Estimated by a model fitted to DFT

GaN, substitutional lithium impurity at the gallium site neighboring a substitutional potassium impurity at the gallium site by estimated HSE06 hybrid DFT => binding energy (positive if they attract) (Fermi level at the valence band's top) 2.23 eV
hexagonal BN, substitutional silicon impurity at the boron site neighboring antisite nitrogen on the boron sublattice by surrogate HSE06 hybrid DFT => binding energy (positive if they attract) (N_B(+1) + Si_B(+1) → N_B–Si_B(+2)) -0.76 eV